lanthanum scandium indium telluride La$_2$ScIn$_9$Te$_{18}$ [C2/c], (10$\bar{1}$) slab by ML-r²SCAN → valence band maximum below the vacuum level 5.5 eV
TiHf$_2$O$_6$ [R$\bar{3}$], (0001) slab by ML-r2SCAN+rVV10 → valence band maximum below the vacuum level 8.2 eV